Surrogate-model predictions

[ML-estimated r²SCAN+rVV10] Pm-3m TiIr3 (100)/P63/mmc Ho (10-10) interface: work of separation per unit area = 4.8 J/m2
[ML-estimated r²SCAN+rVV10] P63/mmc MnAs (10-10)/Pm-3m TbHg (100) interface: work of separation per unit area = 2.9 J/m2
[ML-estimated r²SCAN+rVV10] rock salt-type NaCl (110)–Au (111) interface (remark: this method failed a lab check: a work of adhesion's change between two substrates): interface separation energy = 0.5 J/m2
[ML-estimated r²SCAN+rVV10] I4/mcm Hf2Si (001)/Pnnm CaBr2 (010) interface (remark: this method failed a lab check: work of separation): work of separation per unit area = 0.9 J/m2
[ML-estimated r²SCAN+rVV10] P-31m CaSb2O6 (10-12)/Fm-3m MnS (100) interface: work of separation per unit area = 1 J/m2
[ML-estimated r²SCAN+rVV10] P63/mmc Hf (10-11)/Fm-3m NbC (100) interface: work of separation per unit area = 3.8 J/m2
[ML-estimated r²SCAN+rVV10] Pm-3m ScPt (110)/Fm-3m Rb2S (110) interface (remark: this method failed a lab check: work of separation): work of separation per unit area = 0.9 J/m2
[ML-estimated r²SCAN+rVV10] P42/mnm ZnF2 (100)/P63/m Si3N4 (11-20) interface: work of separation per unit area = 1.8 J/m2
[ML-estimated r²SCAN+rVV10] Cmcm ZrSi (010)/P-43m Cu3VSe4 (110) interface (remark: this method failed a lab check: work of separation): work of separation per unit area = 1 J/m2
[ML-estimated r²SCAN+rVV10] Pm-3m LaPd3 (100)/P63/mcm Y5Ge3 (10-10) interface: work of separation per unit area = 3.5 J/m2
[ML-estimated r²SCAN+rVV10] P-3m1 CaMg2As2 (0001)/P-421m BaSe3 (100) interface: work of separation per unit area = 1.1 J/m2
[ML-estimated r²SCAN+rVV10] Pm-3m NbO(100) on Fm-3m Ir(100): work of separation per unit area = 5.8 J/m2
[ML-estimated r²SCAN+rVV10] I-42m Cu2ZnGeSe4 (001)/Fddd Ag2SO4 (011) interface: work of separation per unit area = 0.8 J/m2
[ML-estimated r²SCAN+rVV10] Pbam Bi2Al4O9 (010)/P3121 GeO2 (10-10) interface: work of separation per unit area = 0.9 J/m2
[ML-estimated r²SCAN+rVV10] Fm-3m TaN (100)/P-3m1 Ta2C (0001) interface: work of separation per unit area = 3.9 J/m2
[ML-estimated r²SCAN+rVV10] Pm-3m PrHg (110)/Im-3m W (111) interface: work of separation per unit area = 3 J/m2
[ML-estimated r²SCAN+rVV10] Fm-3m HfN (100)/Im-3m Ta (110) interface: work of separation per unit area = 3 J/m2
[ML-estimated r²SCAN+rVV10] P-3m1 La2O2Se (01-11)/F-43m AlAs (100) interface: work of separation per unit area = 1.2 J/m2
[ML-estimated r²SCAN+rVV10] Pm-3m YAg (110)/Cmcm ZrSi2 (001) interface: work of separation per unit area = 2.7 J/m2
[ML-estimated r²SCAN+rVV10] P6/mmm YSi2(11-20) on P63/mmc Ta4AlC3(0001): work of separation per unit area = 3.2 J/m2
[ML-estimated r²SCAN+rVV10] Ccce AuSn4 (001)/Pm-3m Ti3InN (111) interface: work of separation per unit area = 2.3 J/m2
[ML-estimated r²SCAN+rVV10] C2/m Sr2Ru3O10 (100)/P63/mmc Os (10-10) interface: work of separation per unit area = 2.1 J/m2
[ML-estimated r²SCAN+rVV10] Cu(111) on B-ended Ta2B(001) (CuAl2 structure) (remark: this method has passed no lab check, and failed one on pairs that react): interface separation energy = 3.7 J/m2
[ML-estimated r²SCAN+rVV10] Pm-3m FeNi3(111) on Cmcm SnSe(010) (remark: this method failed a lab check: work of separation): work of separation per unit area = 1.6 J/m2